# Surrogate-model predictions

| Formula | Theory | Remark | Index of refraction at 633 nm |
|---|---|---|---|
| BSiOxNy glass (B:Si = 64:36, O:N = 93:7) | ML-r²SCAN with HSE06's shift | a learned potential made the glass; this method failed a lab check | 1.491 |
| amorphous Nb52Fe48 oxide | ML-r²SCAN with HSE06's shift | a learned potential made the glass; this method failed a lab check | 2.164 |
| Ta₀.₅₉Y₀.₂₁Al₀.₂O₂.₀₉ glass | ML-r²SCAN with HSE06's shift | a learned potential made the glass; this method failed a lab check | 2.010 |
| Si₀.₈₂Zn₀.₁₂B₀.₀₆O₁.₈₅ glass | ML-r²SCAN with HSE06's shift | a learned potential made the glass; this method failed a lab check | 1.492 |
| Zn₀.₆₃In₀.₂₂Ga₀.₁₅O₁.₁₉ glass | ML-r²SCAN with HSE06's shift | a learned potential made the glass; this method failed a lab check | 2.075 |
| Ta₀.₆₇Nb₀.₁₉Bi₀.₁₄O₂.₃₆ glass | ML-r²SCAN with HSE06's shift | a learned potential made the glass; this method failed a lab check | 2.156 |
| AlSiBOxNy glass (Al:Si:B = 64:24:12, O:N = 95:5) | ML-r²SCAN with HSE06's shift | a learned potential made the glass; this method failed a lab check | 1.627 |
| SiAlZrOxNy glass (Si:Al:Zr = 65:26:9, O:N = 67:33) | ML-r²SCAN with HSE06's shift | a learned potential made the glass; this method failed a lab check | 1.788 |